Machine-learning estimates for known or invented materials.

[ML-r2SCAN+rVV10] AlSiSe (Pmn2_1, no. 31), (110) slab: specific surface energy = 0.62 J/m²
[ML-r2SCAN] Cs4Sr3CaAu8 (Pm, no. 6): incompressibility = 22.4 GPa
[ML-r2SCAN+rVV10] Bi23.7Nb11.7O64.7 glass (remark: a learned potential made the glass): Young's modulus = 53 GPa
[ML-r2SCAN] BeAlRhSe4 (Imma, no. 74) (remark: without LO-TO splitting): top zone-centre optical mode = 476 cm-1
[ML-r2SCAN] Ni4B3 on InGaAs2(001): interfacial energy γ = 1.30 J/m²
[ML-r2SCAN] Hf18.3Ti7.7Si7.3O66.7 glass (remark: a learned potential made the glass): static relative permittivity ε_r = 15.6
[ML-r2SCAN] Mg4CSi (P4/mmm, no. 123): ion-clamped dielectric constant = 12.0
[ML-r2SCAN+rVV10] TlYCdS3 (Cmcm, no. 63): effective hole mass = 0.90 m_0